Please note that all values here are machine-learned estimates of the indicated method's results, not actual calculations or measurements. Some random noise has been added.

For reference, the ML-predicted r2SCAN solute segregation energy (energy with the dopant at its preferred interface site less that with it in the semiconductor) for an extra Co atom between lattice sites in the interfacial region of V3Sn/Si (111) (remark: an idealized interface) is -1.86 eV.
We report the ML-predicted r2SCAN dopant segregation energy for the Li_i defect sitting between the Mo film and the Si (111) surface (remark: an idealized interface) as about -0.4 eV.
Here the interfacial dopant segregation energy for a substitutional Te atom at the plane of contact between CoSi and Si (110) (remark: an idealized interface) is given by ML-predicted r2SCAN as about -2.4 eV.
Using ML-predicted r2SCAN, we find that the solute segregation energy (energy with the dopant at its preferred interface site less that with it in the semiconductor) for one Cr atom in an interstitial position in the interfacial region of LaGe (relaxed from COD 7222537)/Si (100) (remark: an idealized interface) is about -1.8 eV.
Our ML-predicted r2SCAN estimate of the best-site segregation energy (interface minus semiconductor interior) for Cl at an interstitial site at the a-Al2O3/Si (100) interface (remark: an idealized interface; a learned potential made the glass) is about -4.8 eV.
The ML-predicted r2SCAN prediction for the interface segregation energy of an interstitial F atom located at the SiGe (100)/a-Ca0.8Ge0.2O1.2 boundary (remark: an idealized interface; a learned potential made the glass) is -1.76 eV.
This section concerns the Sb_Si substitutional defect at the interface that Si3Ge (001) forms with a-Ta0.8B0.2O2.3 (remark: an idealized interface; a learned potential made the glass), whose segregation energy (final minus initial energy as the dopant leaves the semiconductor interior for the best interface site) in ML-predicted r2SCAN is -0.8 eV.
When interstitial Li at the Si (110) face beneath a layer of Hf2Au (relaxed from COD 1510176) (remark: an idealized interface) is treated with ML-predicted r2SCAN, the solute segregation energy (energy with the dopant at its preferred interface site less that with it in the semiconductor) is -1.03 eV.
The segregation energy per atom (most stable interface position minus a position inside the semiconductor) for the Sb_Si substitutional defect at the Ti2Ga3/Si (100) interface (remark: an idealized interface), according to ML-predicted r2SCAN, is about -0.44 eV.
The table lists the ML-predicted r2SCAN dopant segregation energy (best interface site relative to the semiconductor interior, negative if the interface is preferred) for interstitial Ru at the plane of contact between Pt3In (relaxed from COD 9009698) and Si (100) (remark: an idealized interface) as about -1.9 eV.
With exchange and correlation described by ML-predicted r2SCAN, the interfacial segregation energy for Pb on Si (110) with S on the Si sublattice at the interface (remark: an idealized interface) is -2.6 eV.
Density functional theory with ML-predicted r2SCAN puts the interface segregation energy for the Ru_i defect where Ti meets Ge (110) (remark: an idealized interface) at -2.65 eV.
